A fitted model's guesses for possibly hypothetical materials (not first-principles results):

With ML-r2SCAN+D3, we obtain for non-crystalline silicon-sulfur (14 at.% Si and 86 at.% S) (remark: a learned potential made the glass) a formation energy of -0.2 eV/atom.
With ML-r2SCAN+rVV10, we obtain for non-crystalline Sn27Si6.3O66.7 (remark: a learned potential made the glass) a mass per unit volume of 5.7 g/cm3.
With ML-r2SCAN+rVV10, we obtain for Ni2Si(100) (Co2Si type) covered by Pt(001) (remark: this method failed a lab check) a work of separation of 4.2 J m⁻².
Calculations on non-crystalline germanium-tellurium-selenium (36 at.% Ge, 39 at.% Te and 25 at.% Se) with ML-r2SCAN with HSE06's shift (remark: a learned potential made the glass; this method failed a lab check) yield an estimated E_Tauc of 0.7 eV.
Calculations on the β-Al0.5In0.25Ga1.25O3/β-Al1.25Ga0.75O3 interface grown on β-Al0.25In0.25Ga1.5O3(010) with an ML model of a dielectric-dependent hybrid + SOC (remark: this method failed a lab check) yield a valence band offset ΔE_v (positive if lower in β-Al1.25Ga0.75O3) of 0.2 eV.
Calculations on trisodium borate (R-3c) with ML-DFT-HSE06 yield an optical dielectric constant of 2.3.
With ML-r2SCAN+rVV10, we obtain for monolayer h-BN on Co(10-10) a work of separation without relaxation of 0.5 J m⁻².
With ML-r2SCAN with hybrid band edges, we obtain for amorphous Ge0.7In0.3O1.85 on a 4H-SiC substrate (remark: a learned potential made the glass; this method failed a lab check) an electron barrier height of -1.1 eV.
With ML-r2SCAN with HSE06 band edges, we obtain for Si(111) covered by TaNi2, with C segregation (remark: this method failed a lab check) an n-type barrier height of 0.6 eV.
Calculations on VNi2Ga on CdSe(000-1) with ML-r2SCAN with HSE06 band edges (remark: this method failed a lab check) yield an n-type barrier height of 0.1 eV.
Calculations on non-crystalline Si21.3La9.1Ti4.5O65.2 with ML-DFT-r2SCAN (remark: a learned potential made the glass) yield a formation energy of -3.2 eV/atom.
With ML-r2SCAN+rVV10, we obtain for LuZn2AuTe4 (R3m) a bulk modulus of 53 GPa.
Calculations on Li3AuSe2 (Ibam) with ML-r2SCAN, averaged at 300 K, over all directions yield a mean hole effective mass m_h* of 0.7 m_e.
Calculations on a film of CsCl-type TmTl(100) on cubic Si(100), fit 2 with ML-r2SCAN+rVV10 (remark: this method failed a lab check) yield a work of separation of 3.1 J m⁻².
Calculations on SbSi4Te5(103) (Immm) with ML-r2SCAN+rVV10 yield an E_surf of 0.3 J m⁻².
Calculations on amorphous Fe58B25P17 oxide with ML-DFT-r2SCAN (remark: a learned potential made the glass) yield an ε(0) of 9.
Calculations on LiRhTi2O6 (P21/c) (at 300 K) with ML-r2SCAN+U yield an isotopically pure κ_ph of 5 W/(m·K).
With ML-DFT-HSE06, we obtain for Ho substituting for Cd in CdZn7Se8 (F-43m) (remark: further charges may be stable; 4f levels left out) a (1+/0) charge transition level above the VBM of 2.2 eV.
Calculations on non-crystalline yttrium-silicon-tellurium-selenium (15 at.% Y, 31 at.% Si, 45 at.% Te and 9 at.% Se) with ML-r2SCAN with HSE06's shift (remark: a learned potential made the glass; this method failed a lab check) yield an estimated E_Tauc of 1.4 eV.
Calculations on Ba4ZrO6 (R-3c) with ML-DFT-HSE06 yield a heat of formation of -2.9 eV/atom.
Calculations on SrLaAgS3(010) (P21/m) with ML-r2SCAN+rVV10 yield an ionisation energy of 4.2 eV.
Calculations on NbOIBr2 (C2) with ML-DFT-HSE06 yield an estimated energy gap of 2.0 eV.
With an ML model of a learned potential, we obtain for non-crystalline Si25La6.8Mg3.9O64.2 a density (d) of 3.2 g/cm3.
Calculations on CrFe15P64 (C2) with ML-QSGW yield an estimated energy gap of 0.9 eV.